Q: What does ML-r²SCAN give for CaO6TeTi (space group P312)?
A: The electron band mass is 0.98 m_e.

Q: What does ML-r²SCAN, without spin-orbit coupling, over all directions give for O8SiSn3 (space group P21/c)?
A: The electron band mass is 0.29 m_e.